ML estimates for materials that may not exist

[ML-DFT-r2SCAN] rhombohedral CuGaSi2 (R3m): plasma energy = 5.07 eV
[ML-DFT-r2SCAN] cubic Ge4B3 (100) surface (I-43d): specific surface energy = 0.97 J/m2
[ML-DFT-r2SCAN] PtSn/diamond(110) Schottky contact: interfacial energy per unit area (γ_int) = 4.62 J/m2
[ML-r2SCAN+rVV10 with HSE06 band edges] lead(111)/indium oxide (0001) (corundum type) interface: Schottky barrier to the conduction band = -0.31 eV
[ML-DD-RSH-CAM] W2SeS3 (Pm), Nb on W's site (remark: further charges may be stable): (0/-1) acceptor level above the valence band = 0.07 eV
[ML-r2SCAN+rVV10] titanium diselenide (0001)/cobalt(II) fluoride (100) interface (remark: this method failed a lab check): work of separation = 0.22 J/m2
[ML-DFT-r2SCAN] BaIr4Ge6 (Fmm2): plasma energy = 2.16 eV
[ML-r2SCAN+rVV10 with HSE06 band edges] antimony(01-12)/single-layer palladium disulfide junction (remark: this method failed a lab check): Schottky barrier to the conduction band = 0.48 eV
[ML-DFT-r2SCAN] tetragonal Mn4PbGe (101) surface (P4/nmm): work function Φ = 4.02 eV
[ML-DFT-r2SCAN] crystalline Mo3AlN4/a-ZrO2 interface (remark: a learned potential made the glass): unrelaxed W_sep = 2.53 J/m2
[ML-r2SCAN with HSE06 band edges] monoclinic IrSiS (P21/c), Br_S center (remark: further charges may be stable): (+1/0) donor level above the valence band = 1.61 eV
[ML-DFT-r2SCAN] cubic Eu3SnO (Pm-3m): ρ(300 K) = 46.3 uOhm cm
[ML-r2SCAN+rVV10 with HSE06 band edges] cobalt aluminide (110)/andalusite-structured Al2SiO5(001) interface: Schottky barrier to the conduction band = 3.51 eV
[ML-DFT-r2SCAN] YWIr6 (P4/mmm): heat of formation = -0.48 eV atom⁻¹
[ML-DFT-r2SCAN] trigonal Rb3AgMo2O8 (P-3m1) (remark: without LO-TO splitting): highest optical phonon frequency at Γ = 930 cm-1
[ML-r2SCAN+rVV10] Cu3Al(021)/indium phosphide (111)B interface, fit 2 (remark: this method failed a lab check): work of separation = 1.89 J/m2
[ML-r2SCAN with HSE06's shift] glassy indium-germanium-arsenic-sulfur (4 at.% In, 85 at.% Ge, 7 at.% As and 4 at.% S) (remark: a learned potential made the glass; this method failed a lab check): predicted Eg (Tauc) = 0.37 eV
[ML-r2SCAN with HSE06 band edges] Mn5Si3/4H-SiC(000-1) Schottky contact (remark: this method failed a lab check): Schottky barrier to the conduction band = 1.45 eV
[ML-r2SCAN+rVV10] monoclinic NbS2Cl2 (C2/m) (remark: without LO-TO splitting): highest optical phonon frequency at Γ = 596 cm-1
[ML-r2SCAN+rVV10 with HSE06 band edges] magnesium(0001)/single-layer platinum ditelluride junction (remark: this method failed a lab check): Schottky barrier to the conduction band = 0.85 eV
[ML-DFT-r2SCAN] hexagonal Na3Yb3Rh2S6O27 (P63/mmc): heat of formation = -1.94 eV atom⁻¹
[ML-r2SCAN+rVV10] copper germanium telluride (010)/zinc oxide (0001)A interface (remark: this method failed a lab check): work of separation = 1.06 J/m2
[ML-DFT-r2SCAN] orthorhombic TeP2W2Se3 (Pmc21): r2SCAN-calculated ε_inf = 12.7
[ML-DFT-HSE06] orthorhombic Tl2BaCl3F (Immm): predicted band gap = 4.20 eV